Calculated results with some random noise added

HfO2 (Pca21), vacancy of O next to interstitial H; approximate HSE06; binding energy when E_F lies at the conduction band's bottom: 0.29 eV